Surrogate-model predictions

crystal, theory, remark, result
lutetium monosulfide (100) [Fm-3m] grown on indium phosphate (011) [Cmcm], surrogate r²SCAN+rVV10, this method failed a lab check: work of separation, work of interfacial separation 2.23 J/m^2
aluminum(111) [Fm-3m] grown on copper aluminum ditelluride (001) [I-42d], surrogate r²SCAN+rVV10, this method failed a lab check: work of separation, work of interfacial separation 0.78 J/m^2
LuRh2(100) [Fd-3m] grown on magnesium indium sulfide (100) [Fd-3m], surrogate r²SCAN+rVV10, this method failed a lab check: work of separation, work of interfacial separation 2.89 J/m^2
AlInP2(112) [P-4m2] [zincblende (110)] grown on potassium magnesium fluoride (100) [Pm-3m], surrogate r²SCAN+rVV10, -, work of interfacial separation 0.61 J/m^2
cobalt monogermanide (001) [C2/m] grown on potassium magnesium fluoride (100) [Pm-3m], surrogate r²SCAN+rVV10, this method failed a lab check: work of separation, work of interfacial separation 0.91 J/m^2
platinum(100) [Fm-3m] grown on BiTi8O7(010) [Cmmm], surrogate r²SCAN+rVV10, -, work of interfacial separation 3.83 J/m^2
Cu(111) on BaF2(110) (fluorite structure), surrogate r²SCAN+rVV10, this method failed a lab check: a work of adhesion's change between two substrates, work of separation (WoS) 0.38 J/m^2
calcium stannate (10-14) [R-3] grown on potassium telluride (110) [Fm-3m], surrogate r²SCAN+rVV10, -, work of interfacial separation 0.87 J/m^2